{"compound": "Tb2Rh2In", "space_group": "No. 127", "system": "(211) surface", "method": "ML-RPBE", "adsorption energy of H by RPBE [eV]": -0.45}